Predictions of a model fitted to DFT for materials that may not exist (not first-principles results):

an ML model of a learned potential run on amorphous Ti51Te28V21 oxide finished: dens. = 4.32 g/cm3
ML-r²SCAN+U run on Mg2CO3F2 (C2/c) finished: estimated electronic band gap = 6.22 eV